Machine-learning estimates, not calculations

formula	functional	remark	work per unit area to separate the interface into two free surfaces [J/m²]
Pnma MoGe2(101) on Fd-3m C(100)	ML-estimated r²SCAN+rVV10	this method failed a lab check: work of separation	3.61
Pm-3m BaNbO3(100) on F-43m ZnSe(110)	ML-estimated r²SCAN+rVV10	this method failed a lab check: work of separation	0.79
Y2BiO2(101)/Ac(111) junction	ML-estimated r²SCAN+rVV10	-	1.88
Fm-3m CrN(100) on I-4 Cu2ZnSnSe4(001)	ML-estimated r²SCAN+rVV10	-	1.07